Machine-learning estimates for materials that may not exist (not first-principles results).

ML-r2SCAN+U gives a PdAs₂O₆(100) slab [C2/c, monoclinic] an ionization energy of 6.84 eV.

ML-r2SCAN+rVV10 gives an AgInSnS₄(110) slab [Imma, orthorhombic] an ionization energy of 5.94 eV.

ML-r2SCAN+U gives a Gd₅V₂O₁₂(111) slab [C2, monoclinic] an ionization energy of 4.83 eV.

ML-r2SCAN meta-GGA gives a Cu₂BeSnTe₄(001) slab [I-42m, tetragonal] an ionization energy of 4.68 eV.

ML-r2SCAN meta-GGA predicts that the (10-1) surface of LiYbGdWO6 [P21] has an ionization energy of 2.58 eV.

ML-r2SCAN+rVV10 gives a ZnSb₂O₆(0001) slab [P-31m, trigonal] an ionization energy of 8.07 eV.

ML-r2SCAN+rVV10 gives the (11-20) surface of BaNi2Sn2PbF18 [R-3m] an ionization energy of 9.00 eV.

ML-r2SCAN meta-GGA gives the (010) surface of CdHgSbP [Cc] an ionization energy of 4.82 eV.

ML-r2SCAN+rVV10 predicts that the (100) surface of PN9Au [P21/c] has an ionization energy of 6.74 eV.

ML-DFT (PBEsol) gives the (10-11) surface of Sr2Sn(PO4)2 [R-3m] an ionization energy of 4.97 eV.

ML-r2SCAN+rVV10 predicts that the (113) surface of WSb2O6 [Fmm2] has an ionization energy of 6.77 eV.

ML-r2SCAN meta-GGA predicts that a CaY₂Te₄(01-18) slab [R-3m, rhombohedral] has an ionization energy of 5.22 eV.

ML-r2SCAN meta-GGA gives an InCl₃(10-14) slab [R-3c, rhombohedral] an ionization energy of 8.24 eV.

ML-r2SCAN meta-GGA gives a CuScAlSiO₆(100) slab [C2, monoclinic] an ionization energy of 6.82 eV.

ML-r2SCAN+rVV10 gives the (001) surface of ScNbF7 [Fmmm] an ionization energy of 5.53 eV.

ML-r2SCAN+U+rVV10 gives a Ti₃O₅(001) slab [Cc, monoclinic] an ionization energy of 4.34 eV.